Calculated results with some random noise added

According to approximate HSE06, the first-neighbour pair formed by Ba substituting for Hf and Ba at a site normally held by Hf in monoclinic HfO2 (remark: Ba_Hf–Ba_Hf(-2) has rearranged away from the named sites) has a position of the 0/-2 level above the VBM of 1.75 eV.